Surrogate-model predictions

bcc Na(110) on tetragonal BaHfN2(001) | estimated r2SCAN+rVV10 (remark: this method failed a lab check: work of separation) | work of separation: 0.36 J/m²